Properties predicted by machine learning (not simulated directly)

an ML model of a learned potential predicts that melt-quenched amorphous Se-As-Ge (37 at.% As and 11 at.% Ge, balance Se) has a dens. of 4.19 g cm⁻³.
an ML model of a learned potential predicts that amorphous Si86Sc14 oxynitride with 9% N has a dens. of 2.44 g cm⁻³.
an ML model of a learned potential gives melt-quenched amorphous SiMgTiON (21.2 at.% Si, 14.4 at.% Mg, 4.4 at.% Ti, 48.6 at.% O and 11.4 at.% N) a dens. of 2.77 g cm⁻³.
an ML model of a learned potential predicts that amorphous Ge29As21Te36Se14 has a dens. of 4.95 g cm⁻³.
an ML model of a learned potential gives melt-quenched amorphous Ge-Se-Si (34 at.% Se and 31 at.% Si, balance Ge) a dens. of 4.05 g cm⁻³.
an ML model of a learned potential gives amorphous Ga10As11Te44Se35 a dens. of 5.07 g cm⁻³.
an ML model of a learned potential predicts that melt-quenched amorphous Te-Ge-Si (22 at.% Ge and 13 at.% Si, balance Te) has a dens. of 4.87 g cm⁻³.
an ML model of a learned potential predicts that melt-quenched amorphous silicon lanthanum aluminum oxide (Si₀.₄₉La₀.₂₉Al₀.₂₂O₁.₇₄₅) has a dens. of 3.69 g cm⁻³.